Compound; Symmetry; System; Method; Remark; Result
CdSr on amorphous SiO2; -; -; ML-r2SCAN; "a learned potential made the glass; this method failed a lab check"; gate electrode EWF 2.91 eV
Ca₃O₇Sn₂; Pnma, no. 62; -; ML-r2SCAN; -; static dielectric constant 15.7
BaMn gate electrode on amorphous HfSiO₄; -; -; ML-r2SCAN; "a learned potential made the glass; this method failed a lab check"; gate electrode EWF 3.62 eV
Mo3PtCuN; P213; (100) surface; ML-r2SCAN; -; work function Φ 4.35 eV
CuS₂SbSeSr; Pmn2₁, no. 31; -; ML-r2SCAN+rVV10; -; rigidity modulus 21.0 GPa
RhF₃(01-12) (R-3c)/RbF(100) (Fm-3m) interface; -; -; ML-r2SCAN+rVV10 with HSE06 band edges; -; valence-band offset (RhF₃ minus RbF) -0.44 eV
a-Ge–Ta–La–Al–O–N (19.7 at.% Ge, 10.7 at.% Ta, 3.6 at.% La, 1.8 at.% Al, 44.3 at.% O and 19.9 at.% N); -; -; ML-r2SCAN; a learned potential made the glass; predicted energy gap including band tails 2.73 eV
SrCaSc2O5; C2/m; -; ML-r2SCAN; -; compression modulus 131 GPa
Al₃Au₂Sr(11-3) surface; C2/m, no. 12; -; ML-RPBE; -; OH adsorption energy (RPBE) -1.40 eV
Nb₃Lu gate electrode on amorphous HfO₂; -; -; ML-r2SCAN; a learned potential made the glass; unrelaxed work of separation 3.52 J/m²
a-Si–Al–Y–O–N (30.1 at.% Si, 5.3 at.% Al, 2.7 at.% Y, 41.5 at.% O and 20.4 at.% N); -; -; ML-HSE06; a learned potential made the glass; predicted energy gap including band tails 4.62 eV
CrF₆Nb(001) surface; I4/mmm, no. 139; from the bulk band edges; ML-HSE06; -; ionization energy 5.71 eV
Cu2BeSiS4; I-42m; N on S's site; ML-HSE06; further charges may be stable; (0/-1) level relative to the valence band maximum 0.55 eV
Mo₃Ge(100) (Pm-3n)/CuAlO₂(01-12) (R-3m); -; -; ML-r2SCAN+rVV10; this method failed a lab check; interfacial work of separation 1.69 J/m²
Si₁₋ₓGeₓ (x = 0.46875)–Si₁₋ₓGeₓ (x = 0.96875) heterointerface (substrate: Ge(001)); -; -; ML-HSE06 + SOC; this method failed a lab check; conduction-band offset (Si₀.₀₃₁₂₅Ge₀.₉₆₈₇₅ minus Si₀.₅₃₁₂₅Ge₀.₄₆₈₇₅) 0.38 eV
amorphous Ba51Si49 oxynitride with 33% N; -; -; ML-r2SCAN; a learned potential made the glass; static relative permittivity 13.0
Si₁₋ₓGeₓ (x = 0.4375)–Si₁₋ₓGeₓ (x = 0.03125) heterointerface (substrate: Si(001)); -; -; ML-HSE06 + SOC; this method failed a lab check; valence-band offset (Si₀.₅₆₂₅Ge₀.₄₃₇₅ minus Si₀.₉₆₈₇₅Ge₀.₀₃₁₂₅) 0.43 eV
Rb2MgS2; Ibam; -; ML-r2SCAN; -; predicted band gap 3.31 eV
LiF(100) (Fm-3m)/SiO₂(10-11) (P3₂21) interface, fit 2; -; -; ML-r2SCAN+rVV10 with HSE06 band edges; -; valence-band offset (LiF minus SiO₂) -1.11 eV
B₆Ge₆W₁₉(310) surface; I4/mcm, no. 140; -; an ML model of the study of adsorption in HSE06 (starting from r2SCAN's structures); -; HSE06 adsorption energy of N -1.79 eV
Cs3H26C30N5O9; P-1; -; ML-r2SCAN+rVV10; -; formation energy per atom -0.32 eV/atom
Ir₃Ti gate electrode on amorphous HfO₂, with 4.5 interfacial O atoms per nm²; -; -; ML-r2SCAN; "a learned potential made the glass; this method failed a lab check"; gate electrode EWF 4.95 eV
ClCsF₄; Immm, no. 71; -; ML-r2SCAN; -; hole eff. mass 8.2 m_0
amorphous Al56La38Zr6 oxide; -; -; ML-r2SCAN+rVV10; a learned potential made the glass; elastic modulus 102 GPa